Crystal & Functional & Remark & Work of interfacial separation [J/m²] \\
\hline
Pnma LaLuO3(100) on P6/mmm NbB2(10-11) & ML-r²SCAN+rVV10 & this method failed a lab check & 1.73 \\